# Output of a DFT surrogate for possibly hypothetical materials

* Al2 O7 Sn2 (C2/c, No. 15): ML-HSE high-frequency dielectric constant 3.1